Estimates for ideal, clean interfaces

Compound, Functional, Remark, W_sep [J m-2]
t-HfO2(001)/monoclinic InTaO4(010) stack, surrogate r2SCAN+rVV10, -, 2.13
orthorhombic Sb2Se3(100)/orthorhombic Sr2Ta2O7(010) stack, surrogate r2SCAN+rVV10, -, 0.29
Fd-3m LaRh2(110) on R-3m B6As(10-11), surrogate r2SCAN+rVV10, this method failed a lab check: work of separation, 3.73
Sb(0001) on top of Si-terminated V3Si(111), surrogate r2SCAN+rVV10, "this method has passed no lab check, and failed one on pairs that react", 1.52
Fm-3m YB12(111) on Fm-3m Co2FeAl(111), surrogate r2SCAN+rVV10, -, 4.89
tetragonal Ti2N(210)/hexagonal YCuO2(11-20) stack, surrogate r2SCAN+rVV10, this method failed a lab check: work of separation, 2.18
tetragonal Ta5Si3(110)/cubic MgAu(100) stack, surrogate r2SCAN+rVV10, -, 3.09
rhombohedral LaCuO2(01-12)/tetragonal La2O2Te(101) stack, surrogate r2SCAN+rVV10, -, 0.75
cubic Yb(100)/orthorhombic CrB(010) stack, surrogate r2SCAN+rVV10, -, 2.69
cubic Ta3Al2C(110)/body-centered cubic Li(110) stack, surrogate r2SCAN+rVV10, -, 2.41
A15 W(110)/L12 Ni3Si(100) stack, surrogate r2SCAN+rVV10, -, 5.27
hexagonal NdGa2(10-12)/CsCl-type YAg(110) stack, surrogate r2SCAN+rVV10, -, 2.06